Crystal; Space group; Functional; Result
BiAg2TeAsSe3; I-4, no. 82; ML-r2SCAN+rVV10; predicted E_gap 0.28 eV
NbFeGe2; P4/nmm; ML-DFT (r2SCAN); electrical resistivity at 300 K 48 uOhm cm